{"formula": "P", "sg": "I41/amd", "case": "dilute Sn impurity", "xc": "ML-r²SCAN", "heat of solution ΔH_sol from the pure element [eV]": 0.60}
{"formula": "Rh", "sg": "Fm-3m", "case": "dilute Au impurity", "xc": "ML-r²SCAN", "heat of solution ΔH_sol from the pure element [eV]": 0.79}
{"formula": "Ge", "sg": "P63/mmc", "case": "dilute boron on a lattice site", "xc": "ML-r2SCAN+rVV10", "heat of solution ΔH_sol from the pure element [eV]": 0.78}
{"formula": "Al", "sg": "Fm-3m", "case": "dilute Ir solute", "xc": "ML-r²SCAN", "heat of solution ΔH_sol from the pure element [eV]": -2.21}
{"formula": "Ga", "sg": "P63/mmc", "case": "dilute Cu impurity", "xc": "ML-r²SCAN", "heat of solution ΔH_sol from the pure element [eV]": 0.25}
{"formula": "Sr", "sg": "P63/mmc", "case": "dilute Mg impurity", "xc": "ML-r²SCAN", "heat of solution ΔH_sol from the pure element [eV]": 0.31}
{"formula": "Pt", "sg": "R-3m", "case": "dilute Ag impurity", "xc": "ML-r2SCAN+rVV10", "heat of solution ΔH_sol from the pure element [eV]": 0.15}
{"formula": "Sn", "sg": "Fd-3m", "case": "dilute Fe impurity", "xc": "ML-r²SCAN", "heat of solution ΔH_sol from the pure element [eV]": 2.20}